Learned estimates of DFT results for possibly hypothetical materials.

Bi2Ge3O9 in P63/m, Sn on Bi's site by ML-r2SCAN with HSE06 band edges (remark: further charges may be stable) -> E(0/+) - E_VBM 1.88 eV
BaCa4O5 in C2/m, Si_O defect by ML-r2SCAN with HSE06 band edges (remark: further charges may be stable) -> E(0/+) - E_VBM 2.49 eV
Ag2CdGeS4 in I-42m, Cd_Ag defect by ML-HSE06 (remark: further charges may be stable) -> E(0/+) - E_VBM 1.60 eV
Ba2Cu2O5 in Pna21, Pr_Ba defect by ML-HSE06 (remark: further charges may be stable; 4f levels left out) -> E(0/+) - E_VBM 1.90 eV
BP2 in C2/c, O on P's site by ML-r2SCAN with HSE06 band edges (remark: further charges may be stable) -> E(0/+) - E_VBM 0.36 eV
Zn2Sc2O5 in R3m, O on Zn's site by ML-r2SCAN with HSE06 band edges (remark: further charges may be stable) -> E(0/+) - E_VBM 0.98 eV
Rb2Ni3Te4 in Fddd, Ni_Rb defect by ML-HSE06 (remark: further charges may be stable) -> E(0/+) - E_VBM 0.10 eV
Sr3WN4 in Pmn21, N_i defect by ML-r2SCAN with HSE06 band edges (remark: further charges may be stable) -> E(0/+) - E_VBM 0.75 eV
Y3As2P3O15 in P21/m, P_Y defect by ML-r2SCAN with HSE06 band edges (remark: further charges may be stable) -> E(0/+) - E_VBM 1.82 eV
Cd3BeSe4 in P-43m, Cu_Be defect by ML-r2SCAN+rVV10 with HSE06 band edges (remark: further charges may be stable) -> E(0/+) - E_VBM 0.19 eV
Sr2In2O5 in C2/m, Ca_Sr defect by ML-r2SCAN with HSE06 band edges (remark: further charges may be stable) -> E(0/+) - E_VBM 0.52 eV
BaSn2P2 in P42mc, P vacancy by ML-DD-RSH-CAM (remark: further charges may be stable) -> E(0/+) - E_VBM 0.59 eV
SrIn2Ta2O9 in Cmc21, Ta vacancy by ML-HSE06 (remark: further charges may be stable) -> E(0/+) - E_VBM 1.05 eV
TiSiGe5O14 in P-1, Ti_i defect by ML-HSE06 (remark: further charges may be stable) -> E(0/+) - E_VBM 3.83 eV
WSe2 in P63/mmc, W_i defect by ML-HSE06 (remark: further charges may be stable) -> E(0/+) - E_VBM 1.10 eV
SrZrN2 in I4mm, V_N defect by ML-HSE06 (remark: further charges may be stable) -> E(0/+) - E_VBM 2.09 eV